| Crystal | Space group | System | Theory | Remark | Result |
|---|---|---|---|---|---|
| amorphous Cu55Zr45 oxide | - | - | ML-DFT-r2SCAN | a learned potential made the glass | static dielectric constant 19.6 |
| hexagonal Cr2AlC(0001) contact on trigonal ThCu2P2(0001) | - | - | ML-r2SCAN+rVV10 with HSE06 band edges | this method failed a lab check | electron barrier -0.16 eV |
| monolayer PdS2 on NiAl(110) | - | - | ML-r2SCAN+rVV10 | - | unrelaxed work of separation 1.73 J/m² |
| AuCo3CaSr3O16 | No. 4 | - | ML-r2SCAN and HSE06 | - | static permittivity 10.8 |
| a-Ta32Te68 | - | - | ML-r2SCAN with HSE06's shift | a learned potential made the glass; this method failed a lab check | estimated Tauc gap 1.36 eV |
| Ir(111) deposited on Ti2N(101) | - | - | ML-r2SCAN+rVV10 | this method failed a lab check | work of separation 4.34 J/m² |
| KNa4LiAl6F24 | P21 | at 300 K | ML-DFT-r2SCAN | - | isotopically pure lattice thermal conductivity 1.48 W/(m K) |
| KSb4F13 | I-4 | - | ML-DFT-r2SCAN | - | hole mass 7.8 m_e |
| P4/nmm BiOF(001) on R-3c GaF3(01-12) | - | - | ML-r2SCAN+rVV10 with HSE06 band edges | - | valence offset (film less substrate) 3.76 eV |
| WMoTeSe3 | P3m1 | (11-20) surface | an ML model of the study of adsorption in HSE06 (starting from r2SCAN's structures) | - | adsorption energy of O by HSE06 -0.27 eV |
| BaTi0.25Hf0.75O3/Sr0.5Pb0.5Sn0.75Ti0.25O3 heterostructure (substrate: SrTiO3(001)) | - | - | an ML model of a dielectric-dependent hybrid+SOC | this method failed a lab check | hole barrier from the first layer into the second -0.92 eV |
| a-Al22W17Te61 | - | - | ML-r2SCAN+rVV10 | a learned potential made the glass | Young's modulus 31.5 GPa |
| BaPd2Ga | Pnma | - | ML-DFT-r2SCAN | - | phonon-limited resistivity at 300 K 48 μΩ cm |
| Sr4ScHO5 | I-4 | O migration by the vacancy mechanism, charge: -2, path: the easiest | ML-HSE06 on a learned potential's paths | - | migration barrier 0.84 eV |
| a-Zn0.96Sr0.04O0.317N0.456 | - | - | ML-r2SCAN with HSE06's shift | a learned potential made the glass; this method failed a lab check | estimated Tauc gap 1.83 eV |
| ordered Ga0.8Al0.2Sb | No. 160 | C_Sb | ML-r2SCAN+rVV10 with HSE06 band edges | further charges may be stable | transition level above valence band (0/-1) 0.03 eV |
| FeMn3Ge2 | No. 38 | - | ML-DFT-PBEsol | - | phonon-limited resistivity at 300 K 91 μΩ cm |
| bilayer LiOH | - | - | ML-r2SCAN+rVV10 | this method failed a lab check | work of separation 0.307 J/m² |
| trigonal SrMg2Sb2(0001)/orthorhombic Rb2PtS2(011) | - | - | ML-r2SCAN+rVV10 | this method failed a lab check | work of separation 0.52 J/m² |
| In0.125Al0.6875Ga0.1875N/Ga0.75In0.25N heterostructure (substrate: ZnO(0001)) | - | - | ML-HSE06+SOC | this method failed a lab check | electron barrier from the first layer into the second -1.04 eV |
| HfMg5SbAs4 | P3m1 | - | ML-DFT-r2SCAN | - | plasma frequency 2.74 eV |
| amorphous As47Ge21S28Se4 | - | - | ML-r2SCAN+D3 | a learned potential made the glass | formation energy -0.04 eV/atom |
| VAlO3 | No. 2 | (20-1)-oriented surface | ML-r2SCAN+U | - | surface energy 1.63 J/m2 |
| Bi2Ga5N6 | No. 186 | - | ML-DFT-HSE06 | - | estimated band gap 0.00 eV |
| Pt2Pd6Sn4In | No. 217 | - | ML-DFT-r2SCAN | - | phonon-limited resistivity at 300 K 21.7 μΩ cm |
| InBi2AgS5 | No. 36 | F_S | ML-r2SCAN with HSE06 band edges | further charges may be stable | transition level above valence band (+1/0) 1.61 eV |
| potassium magnesium trifluoride | No. 221 | Al_Mg | ML-DFT-HSE06 | further charges may be stable | transition level above valence band (+1/0) 8.47 eV |
| La3Er7Tl8Zn7Fe | Pm | (101) surface | ML-DFT-r2SCAN | - | work function 3.58 eV |
| In0.1875Ga0.8125As/AlAs0.1875P0.8125 on In0.375Al0.625As(001) | - | - | ML-HSE06+SOC | this method failed a lab check | hole barrier from the first layer into the second 0.68 eV |
| Au(111) deposited on Ni2B(112) | - | - | ML-r2SCAN+rVV10 | this method failed a lab check | work of separation 2.89 J/m² |
| Mo4Fe9InTi2 | No. 10 | - | ML-r2SCAN+rVV10 | - | bulk modulus 174 GPa |
| SnScZrP | No. 194 | - | ML-DFT-r2SCAN | - | phonon-limited resistivity at 300 K 26.4 μΩ cm |